Estimated by a model fitted to DFT

zinc-blende CdTe, molybdenum–manganese complex (Mo_{Cd}–Mn_{i}) by ML-predicted HSE06 → binding energy of the complex for EF at midgap (positive means attraction) 0.47 eV
ordered Hf0.5Zr0.5O2 [Pc, monoclinic], magnesium–potassium complex (Mg_{Zr}–K_{i}), atomically ordered alloy by estimated HSE06 → binding energy of the complex for Mg_{Zr} (q = -2) + K_{i} (q = +1) ⇌ (Mg_{Zr}–K_{i}) (q = -1) (positive means attraction) 0.95 eV
β-Ga2O3 [C2/m], Cl on O's site next to Mn on Ga's site by ML-estimated HSE06 → binding energy of the complex for Cl_{O} (q = +1) + Mn_{Ga} (q = -1) ⇌ (Cl_{O}–Mn_{Ga}) (q = 0) (positive means attraction) 0.62 eV
zinc-blende SiGe [F-43m], Be on Si's site next to P on Si's site, an ordered alloy by estimated HSE06 → binding energy of the complex for Be_{Si} (q = -2) + P_{Si} (q = +1) ⇌ (Be_{Si}–P_{Si}) (q = -1) (positive means attraction) 0.58 eV
wurtzite AlN, boron–cobalt complex (B_{Al}–Co_{i}) by estimated HSE06 → binding energy of the complex for EF at the VBM (positive means attraction) 0.66 eV
C [Fd-3m, cubic], magnesium–antimony complex (Mg_{C}–Sb_{C}) by ML-HSE06 → binding energy of the complex for Mg_{C} (q = -1) + Sb_{C} (q = +1) ⇌ (Mg_{C}–Sb_{C}) (q = 0) (positive means attraction) 3.25 eV
baddeleyite-type HfO2, tin–nitrogen complex (Sn_{Hf}–N_{i}) by ML-estimated HSE06 → binding energy of the complex for Sn_{Hf} (q = 0) + N_{i} (q = -3) ⇌ (Sn_{Hf}–N_{i}) (q = -3) (positive means attraction) 0.41 eV
baddeleyite (ZrO2), aluminum–antimony complex (Al_{Zr}–Sb_{Zr}) by ML-predicted HSE06 → binding energy of the complex for Al_{Zr} (q = -1) + Sb_{Zr} (q = +1) ⇌ (Al_{Zr}–Sb_{Zr}) (q = 0) (positive means attraction) 0.41 eV